Surrogate-model predictions

1. monoclinic HfO2, In on the Hf sublattice and C occupying one Hf site on neighbouring sites: surrogate HSE06 (remark: shallow levels aren't counted) +2/+1 thermodynamic level (from VBM) 0.5 eV